Estimated by a model fitted to DFT

Within ML-estimated r²SCAN+rVV10, orthorhombic HfSi$_{2}$ (010) grown on α-Tl (10$\bar{1}$0) is found to have a work of separation of 1.73 J/m².
NaCl-type TbTe (100) grown on cubic AlSb (100) was studied in ML-estimated r²SCAN+rVV10 (remark: this method failed a lab check: work of separation), where its work of separation equals 1.11 J/m².
Within ML-estimated r²SCAN+rVV10, cubic ScPt (110) grown on monoclinic ScTaO$_{4}$ (010) (remark: this method failed a lab check: work of separation) is found to have a work of separation of 1.5 J/m².
hexagonal TiB$_{2}$ (10$\bar{1}$2) grown on orthorhombic PdSe$_{2}$ (001) was studied in ML-estimated r²SCAN+rVV10 (remark: this method failed a lab check: work of separation), where its work of separation equals 2.71 J/m².
Within ML-estimated r²SCAN+rVV10, rhombohedral KPrO$_{2}$ (10$\bar{1}$4) grown on cubic PbS (100) is found to have a work of separation of 0.49 J/m².
Within ML-estimated r²SCAN+rVV10, cubic ZnAl$_{2}$O$_{4}$ (111) grown on antifluorite K$_{2}$Te (111) is found to have a work of separation of 1.66 J/m².
Within ML-estimated r²SCAN+rVV10, I4/mcm W5Si3(110) on P63/mmc Cr2AlC(0001) is found to have a work of separation of 5.5 J/m².
Within ML-estimated r²SCAN+rVV10, cubic MgPd (111) grown on hexagonal NbAu$_{2}$ (11$\bar{2}$0) is found to have a work of separation of 3.12 J/m².
delafossite PtCoO$_{2}$ (0001) grown on cubic HfRu (100) was studied in ML-estimated r²SCAN+rVV10, where its work of separation equals 7.06 J/m².
Pt (001)/C-terminated Ti$_{3}$AlC (111) was studied in ML-estimated r²SCAN+rVV10 (remark: this method has passed no lab check, and failed one on pairs that react), where its work of separation equals 5.54 J/m².
tetragonal WSi$_{2}$ (001) grown on polar orthorhombic ZrO$_{2}$ (100) was studied in ML-estimated r²SCAN+rVV10 (remark: this method failed a lab check: work of separation), where its work of separation equals 1.9 J/m².
Pb (111)/WB (112) was studied in ML-estimated r²SCAN+rVV10 (remark: this method has passed no lab check, and failed one on pairs that react), where its work of separation equals 1.55 J/m².
Within ML-estimated r²SCAN+rVV10, C2/m MnPS3(001) on R-3m Al4C3(0001) is found to have a work of separation of 0.49 J/m².
P6/mmm LaGa2(0001) on Fm-3m CaF2(111) was studied in ML-estimated r²SCAN+rVV10 (remark: this method failed a lab check: work of separation), where its work of separation equals 0.56 J/m².
cubic CsCl (110) grown on 2H delafossite AgAlO$_{2}$ (10$\bar{1}$0) was studied in ML-estimated r²SCAN+rVV10, where its work of separation equals 0.44 J/m².
cubic YZn (100) grown on orthorhombic Nb$_{3}$B$_{4}$ (001) was studied in ML-estimated r²SCAN+rVV10, where its work of separation equals 3.56 J/m².